Estimates, from a fitted model

For each compound: ML-estimated hardness [GPa]; ML-estimated melting temperature [K]
HgMn2Se3: 1.1 1300
B2Pd3Sb2: 6.6 1200
As2Li3Sb3Y4: 3.8 1800
B22Dy3Pr4V3: 19 2500
Al3Ga4Sb7: 4.1 1000
Ba4Lu4S4Te9: 2.1 1500
Pt0.1Ir0.9: 2.3 2500
B2GeRe5: 14 2300
C2Mg2NiRu5: 7.3 1600
F14Fe3K5: 1.5 1000
Co6HfSi4: 13 1900
Ti0.9Mo0.1C: 31 3100
CuTe4Au: 1.8 900
AlGe3Ti4: 8 1900
Nb0.99Hf0.01: 0.9 2700
KNb3O12W2: 9 1700
AuSn0.85Sb0.12In0.007Bi0.028: 2.2 690
Hf5Te3: 2.7 2300
cobalt pernitride (R-3m, #166): 17 1300
Cu2Hf: 3.9 1400
Mn2.15Ir5B0.2P1.8: 7.7 1700
Er2O7Pb2 (Fd-3m, #227): 10 1800
CdKLaTe3: 1.1 1200
Fe5La3O12: 8 1800
Mg2.96Y0.04Sb2: 0.62 1300
Ti0.9Ta0.1: 3.0 1700
Ta0.46W0.54C (Fm-3m, #225): 16 3100
Ti0.37Zr0.63B2: 23 3400
CoCrFeORh: 4.7 1500
LaSe3: 1.9 1400
Ni0.44Co1.56B: 12 1500
PbCu0.9Cr0.1O3: 4.3 1100